Machine-learning estimates, not calculations

- HfO2 in Pca21, nearest-neighbor pair of substitutional Sr on the Hf sublattice and P replacing an O atom: estimated HSE06 (remark: shallow levels aren't counted) transition level for -1/-3 relative to the VBM 3.21 eV
- wurtzite GaN in P63mc, Li at an interstitial site immediately neighbouring Si at a site normally held by Ga: ML-HSE06 fixed-charge binding energy (q = +2) -0.5 eV
- c-Si, single Li interstitial immediately neighbouring one Te atom in place of a host Si atom: surrogate HSE06 (remark: shallow levels aren't counted) +3/+2 charge-state transition energy above the VBM 0.23 eV
- θ-Al2O3 in C2/m, first-neighbour pair formed by one F atom in place of a host O atom and a single K interstitial: ML-predicted HSE06 binding energy (attraction positive) for F_O(+1) + K_i(+1) → F_O–K_i(+2) -0.46 eV
- GeO2, Co atom at an interstitial site in charge state +1, rutile: ML-r2SCAN hopping barrier for long-range diffusion 0.51 eV
- monoclinic ZrO2, nearest-neighbor pair of a Cu interstitial and Cd replacing a Zr atom: ML-HSE06 (remark: shallow levels aren't counted) ε(+3/+1) referenced to the valence band edge 0.47 eV
- 4H-SiC, C vacancy with a single Ga atom replacing C as its nearest neighbour: ML-estimated HSE06 (remark: shallow levels aren't counted) ε(-1/-2) measured down from the conduction band edge 0.05 eV
- beta-Ga2O3 in C2/m, nearest-neighbor pair of a C interstitial and Sn at a Ga site: ML-HSE06 neutral complex dissociation energy 0.07 eV
- α-quartz SiO2, As on Si's site next to Te on O's site: ML-predicted HSE06 neutral complex dissociation energy 1.45 eV